Task: estimate the ML-DD-r2SCANH with spin-orbit coupling result for CuGeInS₄ [Imma].
Answer: excess of the least direct gap over the band gap by DD-r2SCANH 0.029 eV

Q: What does ML-DD-r2SCANH with spin-orbit coupling give for Ca3SrTe4 [P4/mmm]?
A: The excess of the least direct gap over the band gap by DD-r2SCANH is 0.049 eV.